compound, space group, method, result
C12H6N2O2Se2, No. 14, ML-r2SCAN+rVV10 shifted to the HSE06 gap, long-wavelength index of refraction 2.0
Zr5Ru4In, P4/mmm, ML-DFT-r2SCAN, reflectance at the local minimum of the reflection spectrum 49 %
Al5C3P, No. 186, ML-DFT-r2SCAN, F_vib including zero-point energy at 600 K -5 meV atom⁻¹
Br4Ga3O4Y, No. 61, ML-DFT-r2SCAN, F_vib including zero-point energy at 100 K 44 meV atom⁻¹